ML estimates for possibly hypothetical materials (not calculations)

According to ML-r2SCAN+rVV10, RbIn5S8 (P-42m) has an elastic shear modulus of 13.8 GPa.

According to ML-r2SCAN, FePd3 (310) (Pm-3n, no. 223) has a work function of 4.64 eV.

According to an ML model of a dielectric-dependent hybrid with spin–orbit coupling, a β-AlxIn1−xGaO3 (x = 0.5)/β-Al0.25In0.25Ga1.5O3 heterostructure, (−201) orientation, at the in-plane lattice constant of β-Al0.5Ga1.5O3 (remark: this method failed a lab check) has a valence band lineup (β-Al0.5In0.5GaO3 measured from β-Al0.25In0.25Ga1.5O3) of 0.30 eV.

At the ML-r2SCAN level, Co with F in solid solution (650 K) shows a free energy of solute segregation to grain boundaries of -1.28 eV.

At the ML-r2SCAN+rVV10 with HSE06 band edges level, a Cd antisite on the Ga site (Cd_Ga) in Cd2GaAsS2 (P3m1, no. 156) (growth conditions giving the lowest defect formation energy) (remark: further charges may be stable) shows a defect formation enthalpy with the Fermi energy at midgap of 0.51 eV.

At the ML-r2SCAN+rVV10 level, CuSi2P3 (Cc, no. 9) shows a predicted bandgap of 0.46 eV.

At the ML-r2SCAN level, GaZrVO6 (P42nm, no. 102) shows an effective hole mass of 1.80 m0.

According to ML-r2SCAN, Tm7Mg8ScS16 (Fd-3m, no. 227) has a bulk elastic modulus of 86 GPa.